Estimates, from a fitted model

Table. ML-estimated formation enthalpy [eV/atom].
SCl4 is -0.30
Rb2Mg2Be3F12 is -3.59
RhLa3 is -0.47
CsNdPd2O6 is -1.57
NaTe is -0.80
GdO3Rh is -2.45
Ho6SiO11 is -3.84
NiCl2O6 (C2/c) is -0.31
V3N is -0.73
CdSi2O5 is -2.67
LiCaZn3Cl9 is -1.80
RbAl is 0.00
LiTlHg2S3 is -0.51
Ba3Ce4W3O18 is -3.17
Ru54O22 (P2/m) is -0.31
MoC is -0.19
MgRu2 is -0.01
CoCrO2 (R-3m) is -1.77
Ag2MnGe is 0.00
LaNi is -0.27
V2O is -1.47
PtSe is -0.32
Ca2MgAs2 is -1.19
KEr2Br7 is -2.14